Task: estimate the ML-DFT (r2SCAN) result for Pt12AgSn3 (P4/mmm, #123).
Answer: Q_LSP (−ε′/ε″) at 633 nm 0.10

Q: What does ML-DFT (r2SCAN) give for Zr2Pt3Nb5 (Cmc21, #36)?
A: The ρλ product along the least favorable axis is 40.7 ×10⁻¹⁶ Ω m².

Task: estimate the ML-DFT (r2SCAN) result for CeZrMnAs4 (Cm, #8).
Answer: Im ε_inter at ħω = 1 eV 25.0

Q: What does ML-DFT (r2SCAN) give for Sr2Ag4Al3 (Cmce)?
A: The best-axis ρλ is 17.7 ×10⁻¹⁶ Ω m².

Task: estimate the ML-r2SCAN + spin-orbit coupling result for Tl2U3O8(SeO3)4 (P-1, #2).
Answer: spin-splitting strength α in the conduction band 0.0000 eV Å

Q: What does ML-DFT (r2SCAN) give for TiNi5Al4 (P4/mmm, #123)?
A: The d ln M/d ln V is 2.35.

Q: What does ML-DFT (r2SCAN) give for Ba3YZr2As6 (C2/m)?
A: The lowest plasmon energy ħω_pl is 13.2 eV.

Q: What does ML-DFT (r2SCAN) give for Rb2Te3 (Immm, #71)?
A: The K is 17 GPa.